compound & space group & method & electron effective mass [m_0] \\
\hline
Ba2Cu4Sn2S7O & Imm2 & ML-r²SCAN & 0.28 \\